Estimates for ideal, clean interfaces

1. brownmillerite Ba2In2O5(100) with a rock-salt KF(100) overlayer: ML-r2SCAN+rVV10 work of separation 0.7 J/m2
2. N-terminated δ-MoN-type MoN(11−20)–Al(001) interface: ML-r2SCAN+rVV10 (remark: this method has passed no lab check, and failed one on pairs that react) work of separation 2 J/m2